Learned estimates of DFT results for materials that may not exist (not simulated directly).

ML-r²SCAN run on α-Nb2C(211) (space group Pnma) finished: r²SCAN ΔE_ads(H) = -1.43 eV
ML-RPBE run on Sc6ZnSe2(10-10) (space group P-62m) finished: RPBE-calculated sulfur adsorption energy ΔE_S* = -3.70 eV
ML-RPBE run on Sr3MgTcO6(10-11) (space group R-3c) finished: RPBE-calculated hydrogen adsorption energy ΔE_H* = -0.58 eV
ML-RPBE run on Zr2Zn2TcNi7Au(110) (space group Fm-3m) finished: RPBE-calculated hydrogen adsorption energy ΔE_H* = -0.69 eV
ML-r²SCAN run on CrFeSb (space group Pnma), (001) surface finished: r²SCAN ΔE_ads(H) = -0.35 eV
an ML model of the study of adsorption in HSE06 (starting from r²SCAN's structures) run on Sr3Sn4Bi (space group I4/mcm), (301) surface finished: energy of adsorption of CO from the Heyd–Scuseria–Ernzerhof (HSE06) functional = -0.47 eV
an ML model of the study of adsorption in HSE06+D4 (starting from r²SCAN's structures) run on Gd2Rh5Si3(100) (space group Cmc21) finished: ΔE_ads of H (HSE06-D4) = -0.86 eV
ML-r²SCAN run on PdCrTe3(0001) (space group R-3) finished: r²SCAN ΔE_ads(H) = 0.43 eV